Formula, Space group, Case, Theory, Result
Ca2Zn2Sb2O, #194, at 300 K, ML-r²SCAN+rVV10, isotopically pure lattice thermal conductivity 3.0 W/(m K)
Al7Pb2GeSiAs7, #156, temperature: 300, ML-r²SCAN+rVV10, mean lattice thermal conductivity with one isotope of each element at 300 K by the Boltzmann equation in r2SCAN 23 W/(m K)
Tl2Ba2As2Mg11F34, #2, temperature: 300, ML-r²SCAN, mean lattice thermal conductivity with one isotope of each element at 300 K by the Boltzmann equation in r2SCAN 1.2 W/(m K)
AlIn2CrO6, #146, at 300 K, ML-r²SCAN+U, isotopically pure lattice thermal conductivity 13 W/(m K)
Sm5Al6Bi9S30, #160, -, ML-r²SCAN+rVV10, mean lattice thermal conductivity with one isotope of each element at 300 K by the Boltzmann equation in r2SCAN 0.8 W/(m K)
Bi2MnHfS6, #12, temperature: 300, ML-r²SCAN+rVV10, mean lattice thermal conductivity with one isotope of each element at 300 K by the Boltzmann equation in r2SCAN 1.3 W/(m K)
Li2BaAl4Si4O16, #9, at 300 K, ML-r²SCAN, isotopically pure lattice thermal conductivity 2.2 W/(m K)
CoIrSb6, #201, at 300 K, ML-r²SCAN, isotopically pure lattice thermal conductivity 11 W/(m K)
Ba3Sr4O7, #166, at 300 K, ML-r²SCAN, isotopically pure lattice thermal conductivity 2.9 W/(m K)
Sr2Zr5Ni3O15, #166, at 300 K, ML-r²SCAN+U, isotopically pure lattice thermal conductivity 3 W/(m K)
SrMo3O6(VO4)2, #11, at 300 K, ML-r²SCAN+U, isotopically pure lattice thermal conductivity 2.2 W/(m K)
Eu4Mg3CuF20, #15, at 300 K, ML-r²SCAN, isotopically pure lattice thermal conductivity 1.9 W/(m K)
BaCdPF, #129, at 300 K, ML-r²SCAN, isotopically pure lattice thermal conductivity 4 W/(m K)
CsCuCoF6, #1, -, ML-r²SCAN, mean lattice thermal conductivity with one isotope of each element at 300 K by the Boltzmann equation in r2SCAN 1.2 W/(m K)
KCrAs2OSe6, #5, -, ML-r²SCAN, mean lattice thermal conductivity with one isotope of each element at 300 K by the Boltzmann equation in r2SCAN 0.6 W/(m K)
ZnSbAs, #24, temperature: 300, ML-r²SCAN+rVV10, mean lattice thermal conductivity with one isotope of each element at 300 K by the Boltzmann equation in r2SCAN 6 W/(m K)
In2GeSe, #122, -, ML-r²SCAN+rVV10, mean lattice thermal conductivity with one isotope of each element at 300 K by the Boltzmann equation in r2SCAN 6 W/(m K)
BaAgP, #109, at 300 K, ML-r²SCAN+rVV10, isotopically pure lattice thermal conductivity 2.5 W/(m K)
Ga3Co5O12, #1, temperature: 300, ML-r²SCAN, mean lattice thermal conductivity with one isotope of each element at 300 K by the Boltzmann equation in r2SCAN 31 W/(m K)
Er2Hf2O7 (erbium hafnate), #14, -, ML-r²SCAN, mean lattice thermal conductivity with one isotope of each element at 300 K by the Boltzmann equation in r2SCAN 4 W/(m K)
Zn3BiAmO6, #167, at 300 K, ML-r²SCAN, isotopically pure lattice thermal conductivity 2.5 W/(m K)
Cs3YBiSb, Pbcm, temperature: 300, ML-r²SCAN, mean lattice thermal conductivity with one isotope of each element at 300 K by the Boltzmann equation in r2SCAN 0.3 W/(m K)
Cu2FeGaS4, #121, -, ML-r²SCAN+rVV10, mean lattice thermal conductivity with one isotope of each element at 300 K by the Boltzmann equation in r2SCAN 12 W/(m K)
ThOSe (thorium oxide selenide), #129, -, ML-r²SCAN+rVV10, mean lattice thermal conductivity with one isotope of each element at 300 K by the Boltzmann equation in r2SCAN 8 W/(m K)
LaYBr6, #148, at 300 K, ML-r²SCAN+rVV10, isotopically pure lattice thermal conductivity 0.6 W/(m K)
BaSnAs2, #122, -, ML-r²SCAN, mean lattice thermal conductivity with one isotope of each element at 300 K by the Boltzmann equation in r2SCAN 0.7 W/(m K)
Cr4Se3S3, R3, at 300 K, ML-r²SCAN+rVV10, isotopically pure lattice thermal conductivity 11 W/(m K)
NaCaBO3, P21/c, at 300 K, ML-r²SCAN, isotopically pure lattice thermal conductivity 2.9 W/(m K)
Ta3Cu9B12Se8S6, Cmm2, temperature: 300, ML-r²SCAN, mean lattice thermal conductivity with one isotope of each element at 300 K by the Boltzmann equation in r2SCAN 7 W/(m K)
K2AgAlO3, #67, at 300 K, ML-r²SCAN, isotopically pure lattice thermal conductivity 2.0 W/(m K)
TiFe3S4O12, #62, at 300 K, ML-r²SCAN+U, isotopically pure lattice thermal conductivity 2.0 W/(m K)
Ge2Sb2P7AuO8, P-1, temperature: 300, ML-r²SCAN+rVV10, mean lattice thermal conductivity with one isotope of each element at 300 K by the Boltzmann equation in r2SCAN 1.5 W/(m K)